Estimates from a network trained on simulations for real and hypothetical materials.

ML-r²SCAN run on melt-quenched amorphous Zn0.59B0.41O1.2 (remark: a learned potential made the glass) finished: static dielectric constant = 9.0
ML-r²SCAN+rVV10 with HSE06 band edges run on Ir(001)/GaN(11−20) interface finished: electron barrier = 1.52 eV
ML-r²SCAN, over all directions run on Al4As2S9 (space group P21/m) finished: electron effective mass = 0.76 electron masses
ML-r²SCAN run on KTcO4 (space group P21/c) finished: mean linear thermal expansion at 300 K = 25.7 ppm/K
ML-r²SCAN+rVV10 run on K3Np3HfS8 (potassium neptunium hafnium sulfide) (space group R-3m), (01-12) facet finished: surface energy = 0.58 J/m²
ML-HSE06 + spin-orbit coupling run on GaAs0.1875Sb0.8125/In0.1875Al0.8125As0.5625Sb0.4375 heterojunction (substrate: InP0.375Sb0.625(001)) (remark: this method failed a lab check) finished: hole barrier from the first layer into the second = 0.48 eV
ML-r²SCAN run on As3S3Zr10 (space group P-62m) finished: plasma frequency = 2.58 eV
ML-r²SCAN with HSE06's shift run on melt-quenched amorphous Si0.36Al0.26B0.19La0.19O1.68 (remark: a learned potential made the glass; this method failed a lab check) finished: predicted Tauc gap = 6.58 eV
ML-r²SCAN run on Mn (space group I-43m), dilute Al impurity finished: heat of solution from its element = -0.81 eV
ML-r²SCAN run on crystalline HfTa on amorphous Al2O3 with 4.5 O/nm² between them (remark: a learned potential made the glass) finished: unrelaxed work of separation = 2.66 J/m²
ML-evGW0 run on FO2YZn (space group R3m) finished: predicted band gap = 5.65 eV
ML-r²SCAN, quasi-harmonic to first order run on intermetallic CaCoAg (space group Imma) finished: mean linear thermal expansion at 300 K by r2SCAN = 17.3 10⁻⁶/K
ML-r²SCAN and r²SCAN+rVV10 run on C9H11N3O4 (space group P21) finished: static dielectric constant = 4.11
ML-r²SCAN run on crystalline Zr3TaN4 on amorphous Al2O3 (remark: a learned potential made the glass) finished: unrelaxed work of separation = 0.90 J/m²
ML-r²SCAN with HSE06 band edges run on X1-Er2O5Si, O-site vacancy (remark: further charges may be stable; 4f levels left out) finished: transition level above valence band (0/-1) = 6.10 eV
ML-r²SCAN+rVV10 with HSE06 band edges run on La2Se3 (lanthanum selenide) (space group R-3c), Zr-for-La substitution (remark: further charges may be stable) finished: transition level above valence band (+1/0) = 2.29 eV
ML-r²SCAN run on Ba11HgPt3O7 (barium mercury platinum oxide) (space group Imm2), (101) facet finished: work function = 2.11 eV
ML-HSE06 + spin-orbit coupling run on Ga0.5Al0.5P/In0.5625Al0.0625Ga0.375As0.625P0.375 on GaAs(001) (remark: this method failed a lab check) finished: electron barrier from the first layer into the second = -0.10 eV
ML-r²SCAN run on La2CuZrO6 (lanthanum copper zirconium oxide) (space group C2/m) finished: predicted band gap = 1.11 eV
ML-r²SCAN+rVV10 run on amorphous Hf59Si41 oxynitride with 41% N (remark: a learned potential made the glass) finished: Young's modulus = 148 GPa
ML-r²SCAN+rVV10 run on film of fcc Au(111) on orthorhombic MgB7(001), lattice match 2 (remark: this method failed a lab check) finished: work of separation = 2.72 J/m²
ML-r²SCAN with HSE06 band edges run on CaO4Sb2 (space group P42/mbc), Ho-for-Ca substitution, in the growth that favours it most (remark: further charges may be stable) finished: formation energy with Fermi level in mid gap = 0.05 eV
an ML model of a dielectric-dependent hybrid + spin-orbit coupling run on β-Al1.25In0.25Ga0.5O3/β-Al0.5Ga1.5O3 heterojunction (substrate: β-Al0.75In0.5Ga0.75O3(010)) (remark: this method failed a lab check) finished: hole barrier from the first layer into the second = -0.24 eV
ML-GGA-PBEsol run on intermetallic Cu34Pd11In6 (space group R3m) finished: formation energy = -0.13 eV per atom